# A fitted model's guesses for real and hypothetical materials

ML-r2SCAN+rVV10 gives CuAu(101) on BN(110) (zinc blende structure) (remark: this method failed a lab check) a wetting angle of 110 °.
ML-r2SCAN+rVV10 gives Pd(111) in contact with VSi-terminated V3Si(001) (remark: this method failed a lab check) a wetting angle of 0 °.